Estimates, from a fitted model

Columns: ML-estimated shear modulus μ [GPa]; ML-estimated fusion temperature [K]; ML-estimated enthalpy of formation ΔH_f [eV/atom]; ML-estimated linear thermal expansion coefficient [10⁻⁶/K]
Zr<sub>4</sub>ScSi<sub>3</sub> | 79, 2363, -0.91, 9.1
LuCo<sub>3</sub>Pt<sub>2</sub> | 66, 1746, -0.46, 11.0
CsYF<sub>4</sub> | 19, 1190, -3.98, 18.9
CuAl2Se4 | 22, 1294, -0.87, 9.3
orthorhombic Fe<sub>2</sub>GaB<sub>2</sub> (Cmmm, orthorhombic) | 100, 1481, -0.27, 13.8
Ba<sub>0.92</sub>Co<sub>4</sub>Sn<sub>9.8</sub>Sb<sub>2.2</sub> | 47, 1096, -0.24, 13.7
Ag<sub>0.96</sub>Rb<sub>0.04</sub>O | 22, 977, -0.14, 15.5
HgCd<sub>3</sub>Br<sub>8</sub> | 9, 696, -0.95, 27.0
CsBaBr<sub>3</sub> | 9, 1038, -2.42, 38.5
Sm<sub>2</sub>SrGa<sub>2</sub>O<sub>7</sub> | 80, 1861, -3.11, 10.0
GaBrO | 18, 998, -1.71, 16.1
ZnPbN<sub>2</sub> | 55, 1232, 0.22, 5.3
Zr<sub>7</sub>Ti<sub>2</sub>O<sub>18</sub> | 90, 2263, -3.64, 8.5
Cu<sub>2</sub>In<sub>0.12</sub>Si<sub>0.88</sub>Se<sub>3</sub> | 24, 1111, -0.39, 9.6
Ce<sub>2</sub>Ni<sub>14</sub>Si | 70, 1579, -0.32, 11.4
CeAlFe4 | 49, 1430, -0.20, 11.5
SiC<sub>0.9153</sub>O<sub>0.1017</sub>B<sub>0.015</sub> | 150, 2446, -0.47, 3.2
YbGaO<sub>3</sub> | 90, 2213, -3.05, 8.6
C<sub>2</sub>In<sub>8</sub>S | 30, 875, 0.12, 12.7
KCoH<sub>3</sub> | 22, 758, -0.19, 25.2
hexagonal Hf<sub>6</sub>AlSiC<sub>4</sub> (P6<sub>3</sub>/mmc, hexagonal) | 130, 2945, -0.95, 7.7
orthorhombic Fe<sub>2</sub>RbP<sub>2</sub> (Cmmm, orthorhombic) | 35, 1414, -0.55, 18.9
Ti<sub>3</sub>Ge<sub>0.97</sub>Sn<sub>0.03</sub>C<sub>2</sub> | 130, 2459, -0.91, 8.4
Co<sub>1.54</sub>O<sub>3</sub>Rh<sub>0.46</sub> | 72, 1451, -1.19, 9.9
rhombohedral Ga<sub>6</sub>Au (R-3m, rhombohedral) | 27, 502, -0.12, 17.5
Fe<sub>3</sub>Se | 36, 1191, -0.09, 12.0
tetragonal Gd<sub>2</sub>SrAl<sub>0.5</sub>Rh<sub>1.5</sub>O<sub>7</sub> (I4/mmm, tetragonal) | 70, 1976, -2.83, 9.6
Ti2N2O | 90, 2035, -2.05, 7.2
TeCr<sub>2</sub> | 30, 1397, -0.17, 16.0
Ir5GaLi4 | 80, 1562, -0.34, 12.6
Er<sub>0.6</sub>Y<sub>0.4</sub> | 26, 1637, -0.09, 10.6
vanadium digermanide | 110, 1442, -0.17, 13.1